* La2ZnSrN (P4/mmm): ML-DFT (r2SCAN) Re εr at 633 nm wavelength -0.3